# Estimates from a network trained on simulations for real and hypothetical materials (not simulated directly)

[ML-r2SCAN] Zn3NiGe8 (space group Pm-3m), neutral Zn vacancy, Zn-rich: unrelaxed formation energy = 0.85 eV
[ML-r2SCAN] La3Pt2AuSn3 (space group P-62m): universal anisotropy index = 0.143
[ML-r2SCAN] Lu3AgO6 (space group P-1): Debye temperature = 387 K
[ML-r²SCAN with HSE06 band edges] Tb2O3 (terbium(III) oxide) (space group Pbcn), point defect Tm_Tb, under the most favorable growth conditions for the defect (remark: further charges may be stable): formation energy with Fermi level at valence band top (charge +2) = -0.37 eV
[ML-r2SCAN] Zr2Al16V3Cr3Pd18 (space group Pmma): Poisson ratio = 0.309
[ML-r2SCAN] Zr24Sn6C14N7 (space group I-42m): states at Fermi level = 0.224 per eV per atom
[ML-r²SCAN+rVV10] Ga2SiSe5 (space group P43): magnetic moment = 0.000 μB/atom
[ML-r²SCAN+rVV10] La3ScBr3 (space group I4132): Poisson ratio = 0.286
[ML-DD-RSH-CAM] AmY7O12 (space group P21/c), point defect H_i (remark: further charges may be stable): transition level below conduction band (+1/0) = 1.78 eV
[ML-r2SCAN] SrCa3Hf4O12 (space group Pm): distance to the next conduction band = 0.07 eV
[ML-r²SCAN+rVV10] Fm-3m LaS(100) on P63/mmc TiSe(10-10): contact potential = -1.92 eV
[ML-r2SCAN] YOCl (space group P4/nmm): elastic constant (C44) = 27.1 GPa
[ML-r2SCAN] Ga4Si2Ni15SbIr2 (space group I4/mcm): unscreened plasma energy of free electrons = 2.64 eV
[ML-r²SCAN+U+rVV10] TlMgBrCl6 (space group C2/c): hole density of states mass = 7.4 m_e
[ML-r2SCAN] SnI(CO3)F2 (space group P63/m): zero point energy = 75 meV/atom
[ML-r2SCAN] Mn2TaC2 (space group C2/c): elastic constant (C11) = 325 GPa
[ML-r2SCAN] Ca2Ag2In (space group Immm): resistivity times mean free path = 18.1 ×10⁻¹⁶ Ω m²
[ML-r2SCAN] Sc2Ga3 (space group Cmcm): width of hyperbolic range = 0.000 eV
[ML-r²SCAN+rVV10 and r²SCAN] ZrH5C4NO5 (space group Cm): largest shear thickness coupling k2 = 3.6 %
[ML-r²SCAN+rVV10 and r²SCAN] Hg3Se2Br2 (space group I213): size of hydrostatic d = 0.00 pC/N
[ML-r2SCAN] PdNiAg (space group Cmcm), point defect V_Ni^0, under nickel-rich conditions: unrelaxed formation energy = 1.10 eV
[ML-r2SCAN] LaCu5Ni5GeSb (space group P4/mmm): states at Fermi level with spin-orbit coupling = 0.520 per eV per atom
[ML-r2SCAN] VSi6C6HSe2 (space group P3m1): lead of parallel spins over the best other order = -10 meV per magnetic atom
[ML-r²SCAN+rVV10] RbSrCuCl5 (space group C2/c): distance to the next conduction band = 0.83 eV